formula	symmetry	functional	remark	result
SrCaCo	C2/m	ML-r2SCAN+rVV10	-	shear modulus 10.6 GPa
interface of In0.1875Al0.3125Ga0.5P with GaSb0.25P0.75, coherently strained to (110)-oriented GaAs	-	ML-HSE06+SOC	this method failed a lab check	hole barrier from the first layer into the second -0.58 eV